Estimates from a network trained on simulations (not calculations).

We ran ML-HSE06 + SOC on the InAs1−xSbx (x = 0.125)–In0.25Al0.75As0.1875Sb0.8125 heterointerface, (001) orientation, at the in-plane lattice constant of AlSb (remark: this method failed a lab check) and found that its conduction band step from InAs0.875Sb0.125 to In0.25Al0.75As0.1875Sb0.8125 is 1.40 eV.
We ran ML-DFT (r2SCAN) on AgGaCr2O8 [I-4m2] and found that its high-frequency relative permittivity is 5.77.